Surrogate-model predictions

According to ML-predicted DFT-r2SCAN, migration of the Fe_C–V_C pair in silicon carbide in No. 186 (4H, +2 charge state) has a migration barrier of 5.48 eV.
At the ML-predicted DFT-r2SCAN level, Sn migration by the vacancy mechanism in CdTe in F-43m (zinc-blende, on Cd's site, paired with a vacancy of Cd, charge -2) shows a migration barrier of 1.38 eV.
At the ML-DFT-r2SCAN level, migration of the Li_Ga–V_Ga pair in gallium oxide in No. 12 (β-phase, -5 charge state) shows a migration barrier of 1.53 eV.
At the ML-DFT-r2SCAN level, W diffusing interstitially in alumina in No. 12 (θ-phase, +1 charge state) shows a migration barrier of 0.77 eV.
According to estimated DFT-HSE06, Hf diffusing interstitially in aluminum nitride in No. 186 (wurtzite, +1 charge state) has a migration barrier of 1.66 eV.
At the surrogate DFT-HSE06 level, migration of the Ca_Ti–V_Ti pair in titanium dioxide in No. 136 (rutile, -6 charge state) shows a migration barrier of 1.88 eV.
According to estimated DFT-r2SCAN, Au diffusing interstitially in hafnium silicate in No. 141 (zircon-type, neutral) has a migration barrier of 0.25 eV.
According to surrogate DFT-r2SCAN, Mo diffusing interstitially in carbon in No. 227 (diamond-cubic, +2 charge state) has a migration barrier of 3.3 eV.
According to ML-predicted DFT-r2SCAN, migration of the Br_F–V_F pair in yttrium fluoride in No. 62 (orthorhombic, +3 charge state) has a migration barrier of 1.64 eV.
According to ML-DFT-r2SCAN, Fe diffusing interstitially in hafnium oxide in No. 29 (polar orthorhombic, neutral) has a migration barrier of 1.55 eV.
At the surrogate DFT-r2SCAN level, Hf diffusing interstitially in YAG in No. 230 (garnet, neutral) shows a migration barrier of 1.04 eV.
According to ML-estimated DFT-HSE06, As migration by the vacancy mechanism in ZnS in F-43m (zinc-blende, on Zn's site, paired with a vacancy of Zn, charge +1) has a migration barrier of 2.2 eV.
At the ML-predicted DFT-r2SCAN level, Br diffusing interstitially in germanium dioxide in No. 136 (rutile, +1 charge state) shows a migration barrier of 0.69 eV.
According to ML-DFT-r2SCAN, O migration by the vacancy mechanism in Rh in Fm-3m (fcc, on Rh's site, paired with a vacancy of Rh) has a migration barrier of 1.29 eV.
According to ML-DFT-r2SCAN, Al migration by the vacancy mechanism in ZrO2 in P21/c (monoclinic, on Zr's site, paired with a vacancy of Zr, charge -5) has a migration barrier of 2.09 eV.
According to estimated DFT-r2SCAN, Ca migration by the vacancy mechanism in YOF in R-3m (rhombohedral, on Y's site, paired with a vacancy of Y, charge -4) has a migration barrier of 2.86 eV.
According to ML-estimated DFT-HSE06, Sn diffusing interstitially in disilicon dinitride oxide in No. 36 (orthorhombic, neutral) has a migration barrier of 0.86 eV.
At the ML-predicted DFT-r2SCAN level, Y diffusing interstitially in boron nitride in No. 216 (zinc-blende, +3 charge state) shows a migration barrier of 2.72 eV.
At the ML-estimated DFT-r2SCAN level, Ga diffusing interstitially in molybdenum disulfide in No. 194 (bulk 2H, -1 charge state) shows a migration barrier of 1.21 eV.
At the surrogate DFT-r2SCAN level, He diffusing interstitially in niobium in No. 229 (bcc) shows a migration barrier of 0.09 eV.
According to ML-DFT-HSE06, H diffusing interstitially in boron arsenide in No. 216 (zinc-blende, +1 charge state) has a migration barrier of 0.77 eV.
According to ML-estimated DFT-r2SCAN, S migration by the vacancy mechanism in Y2O3 in Ia-3 (bixbyite, on O's site, paired with a vacancy of O, charge +2) has a migration barrier of 1.94 eV.
According to estimated DFT-r2SCAN, migration of the Ga_Si–V_Si pair in cobalt disilicide in No. 225 (fluorite-type) has a migration barrier of 1.94 eV.
According to surrogate DFT-HSE06, Ga migration by the interstitial mechanism in SnO2 in P42/mnm (rutile, charge +1) has a migration barrier of 0.67 eV.